Estimated by a model fitted to DFT

Within surrogate HSE06, Ga at a site normally held by C next to an interstitial O atom in 4H-SiC is found to have a pair binding energy (Ga_C(+1) + O_i(+1) → Ga_C–O_i(+2)) of 1.42 eV.
The nearest-neighbour pair of substitutional Nb on the Hf site and a single Fe interstitial in monoclinic HfO2 was studied in ML-predicted HSE06, where its binding energy of the pair in charge state +4 equals -0.56 eV.